Q: What does ML-DFT (r2SCAN) give for GdBi3O4Cl4 (P4mm) (temperature: 300 K)?
A: The kL (no isotope scattering) is 3 W/m-K.

Task: estimate the ML-DFT (r2SCAN) result for Nd2Si3O9 (P-1).
Answer: ΔHf -3.3 eV/atom

Task: estimate the ML-r2SCAN+rVV10 result for amorphous Al38La33Hf29 oxynitride with 9% N (remark: a learned potential made the glass).
Answer: formation energy -3.4 eV/atom

Task: estimate the ML-r2SCAN+rVV10 result for 42.6ZrO2–35TiO2–9.3Al2O3–13.1HfO2 glass (mol%) (remark: a learned potential made the glass).
Answer: volumetric mass density 5.2 g cm⁻³

Task: estimate the ML-r2SCAN+rVV10 result for 37.1La2O3–35.3Bi2O3–27.6TiO2 glass (mol%) (remark: a learned potential made the glass).
Answer: formation energy -2.7 eV/atom

Q: What does ML-DFT (r2SCAN) give for YIrAl4Ge2 (P4/mmm)?
A: The K0 is 105 GPa.

Task: estimate the ML-RPBE result for the (113) facet of Y2TiPd3Ga4 (P-4m2).
Answer: nitrogen adsorption energy calculated with the RPBE functional -1.3 eV

Task: estimate the ML-r2SCAN+rVV10 with HSE06 band edges result for P incorporated on the S sublattice in CaMg7Sc6Te15S2 (C2/c) (remark: further charges may be stable).
Answer: acceptor ionization energy (−/0) 0.0 eV

Q: What does ML-r2SCAN+rVV10 give for Ba2GeTe3Ru2Se4 (P-3c1)?
A: The rigidity modulus is 28 GPa.

Q: What does ML-DFT (r2SCAN) give for 58.1SiO2–16.3Ga2O3–25.6MgO glass (mol%) (remark: a learned potential made the glass)?
A: The static dielectric constant ε0 is 6.9.

Task: estimate the ML-r2SCAN with hybrid band edges result for a B0.7La0.3O1.5/InAs stack (remark: a learned potential made the glass; this method failed a lab check).
Answer: conduction band offset (B0.7La0.3O1.5 minus InAs) 4.5 eV

Q: What does an ML model of a dielectric-dependent hybrid + SOC give for β-Al1.25Ga0.75O3/β-Al1.5In0.25Ga0.25O3 on β-Ga2O3(−201) (remark: this method failed a lab check)?
A: The band offset VBM(β-Al1.25Ga0.75O3) − VBM(β-Al1.5In0.25Ga0.25O3) is -0.1 eV.

Q: What does ML-r2SCAN+rVV10 with HSE06 band edges give for a Pb (111) coating on lithium metasilicate-type Li2SiO3 (100)?
A: The electron injection barrier is 3.5 eV.

Q: What does ML-DFT (r2SCAN) give for KNa2BN2 (I4/mmm)?
A: The conduction-band effective mass is 0.4 m_e.

Task: estimate the ML-DD-RSH-CAM result for C incorporated on the S sublattice in AsS2 (C2) (remark: further charges may be stable).
Answer: acceptor ionization energy (−/0) 1.7 eV

Task: estimate the ML-hybrid DFT (HSE06) result for the (001) facet of InBS3 (Pnma) (from the bulk band edges).
Answer: VBM depth below vacuum 6.9 eV

Q: What does ML-r2SCAN+rVV10 give for 42.2GeO2–20.5Ga2O3–30.1SnO2–7.2ZnO glass (mol%) (remark: a learned potential made the glass)?
A: The formation energy is -1.8 eV/atom.

Q: What does ML-DFT (r2SCAN) give for LaB3N4 (P-62c) (temperature: 300 K)?
A: The kL (no isotope scattering) is 20 W/m-K.

Q: What does ML-r2SCAN+rVV10 give for Fm-3m K2SnCl6(100) on 4H SiC(10-10) (remark: this method failed a lab check)?
A: The work of separation per unit area is 0.5 J/m2.

Q: What does ML-r2SCAN+U and HSE06 give for Mg3Mn4Ca3O12Se (P-43n)?
A: The low-frequency dielectric constant is 9.

Q: What does ML-r2SCAN+rVV10 with HSE06 band edges give for a missing Cu atom in YCuNiS4 (P-1) (under the most favorable growth conditions for the defect) (remark: further charges may be stable)?
A: The formation energy (EF = Eg/2) is 0.8 eV.

Q: What does an ML model of a dielectric-dependent hybrid + SOC give for the interface of K0.5Na0.5TaO3 with BaSnO3, pseudomorphic on SrTiO3(001) (remark: this method failed a lab check)?
A: The band offset VBM(K0.5Na0.5TaO3) − VBM(BaSnO3) is 0.2 eV.

Task: estimate the ML-DFT (r2SCAN) result for Na3MgF5 (I4/mcm).
Answer: estimated energy gap 6.5 eV

Q: What does ML-DFT (r2SCAN) give for Zr12Ta5CrSb4Ru2 (P63/mmc)?
A: The rigidity modulus is 62 GPa.

Q: What does ML-DFT (r2SCAN) give for VCuZn6 (P4/mmm)?
A: The ΔHf is -0.1 eV/atom.

Task: estimate the ML-DFT (r2SCAN) result for the (10-13) facet of SrSc2N3 (P-3m1).
Answer: E_vac − EF 3.0 eV

Q: What does ML-DFT (r2SCAN) give for the (11-26) surface of Ba3Sr6Pt (R-3m)?
A: The E_vac − EF is 2.4 eV.

Q: What does ML-r2SCAN with HSE06 band edges give for a Si-on-Bi antisite defect in bismuth orthosilicate (Bi4Si3O12) (Pc) (remark: further charges may be stable)?
A: The (0/+) charge transition level above the VBM is 3.2 eV.

Task: estimate the ML-r2SCAN+rVV10 result for C8H10Al2MnN4Zn2 (C2/c) (remark: without LO-TO splitting).
Answer: highest-frequency Γ mode without LO–TO splitting 3239 cm^-1

Q: What does ML-DFT (r2SCAN) give for KBaTeF (P4/nmm) (remark: without LO-TO splitting)?
A: The highest-frequency Γ mode without LO–TO splitting is 223 cm^-1.

Q: What does ML-DFT (r2SCAN) give for amorphous Ta78La18Hf4 oxide (remark: a learned potential made the glass)?
A: The static dielectric constant ε0 is 20.

Q: What does ML-DFT (r2SCAN) give for FePtGa4 (R-3m)?
A: The estimated energy gap is 0.0 eV.